compound  space group  case  theory  remark  result
LiSc2O3  Cmmm, orthorhombic  -  ML-r2SCAN+rVV10  -  predicted band-gap energy 0.00 eV
1L-InSe in contact with Cu(111)  -  -  ML-r2SCAN+rVV10 with HSE06 band edges  this method failed a lab check  n-type Schottky barrier 0.23 eV
BaSmGa3O7  Cmm2, orthorhombic  -  ML-r²SCAN  -  shear modulus of elasticity 46.7 GPa
AlAs0.4375Sb0.5625/In0.875Ga0.125As0.3125P0.6875 heterostructure (substrate: InAs(110))  -  -  ML-HSE06+SOC  this method failed a lab check  conduction-band edge of In0.875Ga0.125As0.3125P0.6875 above that of AlAs0.4375Sb0.5625 -1.06 eV
Lu4CuGe4Pd  P-4m2, tetragonal  (111)-oriented surface  ML-r²SCAN  -  HCOO adsorption energy using the regularized-restored SCAN (r²SCAN) functional -3.36 eV
LaScO3/YGaO3 heterostructure (substrate: LaGa0.5Sc0.5O3(001))  -  -  an ML model of a dielectric-dependent hybrid+SOC  this method failed a lab check  conduction-band edge of YGaO3 above that of LaScO3 -0.57 eV
amorphous Si94Al6 oxynitride with 62% N  -  -  ML-r²SCAN  a learned potential made the glass  εs 7.06
Nb2MoZn6  P6_3/mmc, hexagonal  (0001)-oriented surface  ML-r²SCAN  -  workfunction 4.22 eV
Ga2AsSb(110) contacted by Ti2Pd  -  -  ML-r²SCAN  -  interfacial energy 0.25 J m-2
NdBr2  P-3m1, trigonal  -  ML-HSE  4f levels left out  predicted band-gap energy 0.12 eV
RaTe3  P-42_1m, tetragonal  interstitial Te (Te_i)  ML-r2SCAN+rVV10 with HSE06 band edges  further charges may be stable  (+1/0) charge transition level above the VBM 0.55 eV
V5Ga4  P6_3/mcm, hexagonal  (10-10)-oriented surface  ML-RPBE  -  ΔE_N (RPBE) -2.05 eV
cubic CdTe(110) on a chalcopyrite AgAlTe2(110) substrate  -  -  ML-r2SCAN+rVV10  this method failed a lab check  W_sep 0.60 J m-2
Sc4ReBO10  C222_1, orthorhombic  -  ML-HSE  -  high-frequency dielectric constant ε∞ 4.50
BeGa/SiO2 interface  -  -  ML-r²SCAN  a learned potential made the glass  unrelaxed work of separation 0.70 J m-2
amorphous Ge49Ga3S24Se24  -  -  an ML model of a learned potential  -  mass density (ρ) 4.19 g/cc
silicon calcium oxynitride glass (Si0.75Ca0.25O0.7N0.7)  -  -  ML-r2SCAN+rVV10  a learned potential made the glass  tensile modulus 126 GPa
KTaS3  P2_1/m, monoclinic  -  ML-r2SCAN+rVV10  -  CBM effective mass 0.68 mₑ
GaSb(100) contacted by Fe  -  -  ML-r²SCAN  -  interfacial energy 3.33 J m-2
TaIrPtAu  I-4m2  -  ML-r2SCAN, from the Fermi surface  -  mean free-carrier plasma frequency ωpl 5.15 eV
ordered InAs0.75P0.25  P-43m, cubic  substitutional Se impurity at the P site (Se_P)  ML-DD-RSH-CAM  further charges may be stable  (+1/0) charge transition level above the VBM 0.70 eV
Al15Si8BiS8  C2  -  ML-r2SCANh  -  formation energy -0.45 eV/atom
Ge0.43Te0.3Se0.27 glass  -  -  ML-r2SCAN+rVV10  a learned potential made the glass  mass density (ρ) 5.07 g/cc
NaTaO3/NaSbO3 heterostructure (substrate: GdScO3(001))  -  -  an ML model of a dielectric-dependent hybrid+SOC  this method failed a lab check  valence-band edge of NaTaO3 above that of NaSbO3 0.40 eV